# Predictions of a model fitted to DFT for materials that may not exist (not simulated directly)

[ML-r²SCAN with HSE06 band edges] Ca2Bi2O2Se3 [C2/m, No. 12], interstitial H atom (H_i), growth conditions most conducive to defect formation (remark: further charges may be stable): formation energy ΔE_f with the Fermi level at the center of the bandgap = 0.99 eV